Surrogate-model predictions

V8N (100)/TaB2 (10-12) interface
functional: ML-estimated r2SCAN+rVV10
work of separation: 5.12 J m⁻²

CoSn (0001)/TiO2 (101) (P42/mnm) interface
functional: ML-estimated r2SCAN+rVV10
remark: this method failed a lab check: work of separation
work of separation: 1.53 J m⁻²